Rough figures, taken from calculations and perturbed at random

## BeO [P63mc], Cu migration by the vacancy mechanism, wurtzite, on Be's site, paired with a vacancy of Be, charge -2, unpaired electrons: 1
approximate HSE06 results
migration energy for two-dimensional diffusion in the (0 0 1) plane: 1.57 eV

## fluorite-type CaF2 [Fm-3m, #225], diffusion of Ca-site Ga via Ca vacancies, -1 charge state
approximate r2SCAN results
migration barrier in all three dimensions: 1.15 eV

## monoclinic HfO2 [P21/c, #14], Mn_i migration, +3 charge state, unpaired electrons: 4
approximate HSE06 results
migration energy for two-dimensional diffusion in the (1 0 0) plane: 3.05 eV

## rock-salt MgO [Fm-3m, #225], diffusion of Mg-site Zn via Mg vacancies, -2 charge state
approximate r2SCAN results
remark: 1 of the search's elastic bands or relaxations gave no result, which could hide a lower path
migration barrier in all three dimensions: 2.17 eV

## hexagonal La2O3 [P-3m1, #164], diffusion of O-site Cl via O vacancies, +3 charge state
approximate HSE06 results
remark: The guest and the vacancy have formal charges of one sign, so they may repel, and be kept together only by the definition; In r2SCAN a form with the empty site further from the guest, or the host further rearranged, lies up to 0.2 eV below the lowest compact form
migration energy for two-dimensional diffusion in the (0 0 1) plane: 0.78 eV

## BN [F-43m], Al migration by the interstitial mechanism, zinc-blende, charge +1
approximate r2SCAN results
remark: At the highest saddle the closed shell isn't the lowest electronic state
migration barrier in all three dimensions: 4.03 eV

## tetragonal ZrO2 [P42/nmc, #137], Cl_i migration, -1 charge state
approximate r2SCAN results
remark: The r2SCAN search in the smaller supercell gave a path whose top lies 0.7 eV above this path's highest saddle in that same cell; With this defect the whole of the smaller supercell can distort from the tetragonal structure, and fall in r2SCAN by 1.8 eV; The lowest form's or the saddle's largest moves, in the smaller cell and then in HSE06, add up to over 0.8 Å, so HSE06's value is less sure
migration energy for two-dimensional diffusion in the (0 0 1) plane: 0.83 eV